Estimated by a model fitted to DFT

- α-quartz SiO2 in P3221, F on O's site next to interstitial Na: estimated HSE (remark: shallow levels aren't counted) (2+/0) CTL above the VBM 3.79 eV
- α-aluminum(III) oxide in R-3c, #167, Mn_i-Fe_Al complex: ML-HSE Eb (energy released on pairing) for Fe_Al^{×} + Mn_i^{•} → (Fe_Al-Mn_i)^{•} 1.2 eV
- 2H-moly disulfide, Vac_Mo-Mg_Mo complex: surrogate HSE (remark: shallow levels aren't counted) (2-/3-) CTL above the VBM 1.23 eV
- GaP (gallium monophosphide), Na_Ga-Mg_Ga complex: ML-estimated HSE (remark: shallow levels aren't counted) (-/2-) CTL above the VBM 0.59 eV
- cubic scandium sesquioxide in Ia-3, #206, Ni_i-Li_i complex: ML-predicted HSE (remark: shallow levels aren't counted) (3+/2+) CTL above the VBM 2.06 eV
- Cu (copper), Ca–vacancy pair moving on the Cu sublattice: estimated r²SCAN migration barrier 0.99 eV
- monoclinic zirconium(IV) oxide, Zn_Zr-Cl_O complex: ML-HSE Eb (energy released on pairing) for Cl_O^{•} + Zn_Zr′′ → (Cl_O-Zn_Zr)′ 1.81 eV
- 2H-tungsten(IV) selenide, Si_W-Si_W complex: surrogate HSE Eb (energy released on pairing) for Si_W′ + Si_W^{×} → (Si_W-Si_W)′ 0.3 eV
- tungstenite (tungsten(IV) sulfide) in P63/mmc, #194, Vac_W-Si_S complex: ML-estimated HSE (remark: shallow levels aren't counted) (+/0) CTL above the VBM 0.07 eV
- monoclinic hafnium(IV) oxide, migration of the B interstitial, -1 charge state: ML-estimated r²SCAN migration barrier 1.88 eV
- h-boron nitride in P63/mmc, #194, Vac_B-N_B complex: estimated HSE Eb (energy released on pairing) for N_B^{×} + Vac_B′′′ → (N_B-Vac_B)′′′ 0.94 eV
- β-gallium sesquioxide, migration of the Re interstitial, +1 charge state: ML-HSE migration barrier 1.46 eV
- zinc-blende GaAs in F-43m, Hf on Ga's site next to interstitial K: ML-estimated HSE Eb (energy released on pairing) for Hf_Ga^{•} + K_i^{•} → (Hf_Ga-K_i)^{••} -0.2 eV
- ZnSe (zinc monoselenide), migration of the Sn interstitial, +4 charge state: ML-HSE migration barrier 1.64 eV
- diamond (carbon), Vac_C-Ge_C complex: ML-HSE Eb (energy released on pairing) for EF = Ev + Eg/2 6.71 eV
- CoSi2 in Fm-3m, Bi migration by the vacancy mechanism, fluorite-type, on Co's site, paired with a vacancy of Co: ML-estimated r²SCAN migration barrier 3.02 eV